Output of a DFT surrogate for real and hypothetical materials.

Calculations on Co diffusing interstitially in Pb$_{31}$CoSe$_{32}$ (P4/mmm) (ion charge: 1, path: the easiest) with ML-r²SCAN+rVV10 on a learned potential's paths yield a migration energy ΔE$_{m}$ of 1.05 eV.

Calculations on V$_{Sr}$ migration in Sr$_{3}$CaTi$_{3}$SnO$_{12}$ (Pmc2$_{1}$) (ion charge: 2, path: the easiest) with ML-HSE06 on a learned potential's paths yield a migration energy ΔE$_{m}$ of 3.56 eV.

With ML-r²SCAN+rVV10 on a learned potential's paths, we obtain for As diffusing interstitially in Ca$_{2}$ZnBiAs (P2$_{1}$/m) (path: the easiest) a migration energy ΔE$_{m}$ of 0.59 eV.

Calculations on Se migration by the interstitial mechanism in CdGaSbSe (R3m) (path: the easiest) with ML-r²SCAN+rVV10 on a learned potential's paths yield a migration energy ΔE$_{m}$ of 0.51 eV.